Note: every value here is a machine-learned estimate of the named method's result; none was calculated or measured. Some random noise has been added.

The ML-predicted hybrid DFT (HSE06) binding energy for neutral pair from neutral constituents (energy cost of separating the pair) for a complex of a P dopant on a Hf site and an interstitial vanadium atom in HfO2 (hafnium dioxide) (Pca21) is 3.7 eV.
The relaxed separation work (lower of the values for leaving the impurity on the film or on the substrate) obtained with ML-predicted DFT (r2SCAN) for the Cu (111)/Sr₂TiO₄ (001) interface with C at a dose of 4.0e14 cm^-2 (remark: not checked against measurements) is 1.0 J m⁻².
ML-predicted r²SCAN+rVV10 puts the separation energy per unit area (after relaxation, impurity kept on the side that minimizes the energy) for Au (001) in contact with ZrSiO₄ (101) across an interface containing a sheet density of 6.8e14 Zr atoms per cm² (remark: this method failed a lab check: a work of adhesion's change between two substrates) at about 2.4 J m⁻².
With ML-predicted hybrid DFT (HSE06), the binding energy (positive if they attract) (between neutral defects) for a nearest-neighbor Li_{Si}–Cr_{i} pair in Si-I is 2.4 eV.
The value we adopt for the ML-predicted DFT (r2SCAN) segregation energy (best interface site versus semiconductor bulk, negative values favour pile-up) of the Al_Si substitutional defect at the plane of contact between Pt₃Pb and Si (100) (remark: an idealized interface) is -1.7 eV.
The ML-predicted hybrid DFT (HSE06) value of the binding energy E_b for neutral defects (energy released on pairing) for the Sc_i-Mo_Hf associate in hafnium dioxide (HfO2) (Pca21) is 5.3 eV.
Going by ML-predicted hybrid DFT (HSE06), the E_bind (isolated defects minus complex) for neutral defects for interstitial Ta next to Mg on the Sc site (Taᵢ–Mg_{Sc}) in cubic Sc₂O₃ (Ia-3, No. 206) should be about 5.11 eV.
For TaB (111) covered first with 9.8 atoms of N per square nanometre and then with La (111) (remark: not checked against measurements), the ML-predicted DFT (r2SCAN) relaxed separation energy per unit area is 2.3 J m⁻².
The short answer is that the ML-predicted DFT (r2SCAN) solute segregation energy (energy with the dopant at its preferred interface site less that with it in the semiconductor) for an interface between ZrSi and Ge (111) containing N on a host lattice site (remark: an idealized interface) is -3.6 eV.
For the vacancy-centred S3V cluster in diamond cubic silicon (Fd-3m) after capturing interstitial Zr, the sequential binding energy (energy with which the preformed neutral cluster holds one further neutral interstitial) expected from ML-predicted hybrid DFT (HSE06) is 2.6 eV.
Within ML-predicted DFT (r2SCAN), the work of separation for a layer of W (110) on a substrate of β-gallia-structured Ga₂O₃ (100) with a sheet density of 4.3e14 Cl atoms per cm² sandwiched between them (remark: not checked against measurements) comes to 0.17 J m⁻².
ML-predicted hybrid DFT (HSE06) | a tellurium–ruthenium defect pair (TeN–RuGa) in GaN (gallium nitride) | pairing energy for neutral defects (positive means attraction) | about 2.2 eV
If you need the E_b (isolated defects minus complex) for neutral defects for the Ga-Ni pair (Ga_{Zr}–Ni_{i}) in monoclinic zirconia (P2_1/c), ML-predicted hybrid DFT (HSE06) gives 4.84 eV.
The relaxed film-substrate work of separation for the Ag (111)/Ta₃N₅ (110) boundary decorated with 8.9e14 atoms/cm² of O (remark: not checked against measurements), according to ML-predicted DFT (r2SCAN), is 1.36 J m⁻².
Checked the ML-predicted DFT (r2SCAN) dopant segregation energy (best interface site relative to the semiconductor interior, negative if the interface is preferred) for the Ti interstitial at the interface that SiGe (100) forms with Au (fcc) (remark: an idealized interface) and got about -2.10 eV.
Result for a P–Sb defect pair (P_Sn–Sb_O) in cassiterite (tin(IV) oxide), ML-predicted hybrid DFT (HSE06) level, binding energy for neutral pair from neutral constituents (energy cost of separating the pair): 2.90 eV.
